Neither calculated nor measured, every value below is a machine-learned model's estimate of what the named method would find. Some random noise has been added.

ML-predicted HSE06 binding energy for a single Li adatom next to a single Be atom replacing Te in MoTe2 monolayer (remark: all defects neutral): 1.44 eV.
The table lists the ML-predicted HSE06 binding energy (neutral pair relative to its separate neutral parts, positive if bound) for a complex of an adsorbed Ag atom and one Cu atom adsorbed on the sheet at nearest-neighbour separation in WS2 monolayer as 1.41 eV.
Using ML-predicted HSE06, we find that the pair stabilization energy (energy saved by combining two neutral defects into a neutral complex) for the 1NN complex of substitutional Te on the Se site with an extra Hf atom on the monolayer in WSe2 monolayer is about 0.9 eV.
In the case of interstitial Ag next to interstitial Li in 2H-WSe2 (P63/mmc), the Eb (energy released on pairing) for neutral defects from ML-predicted HSE06 is about 1.3 eV.
The ML-predicted HSE06 result for the binding energy (neutral defects, energy cost of separating the pair) of a Li interstitial defect paired with a Cl interstitial defect in baddeleyite (zirconium oxide) is about 4.1 eV.
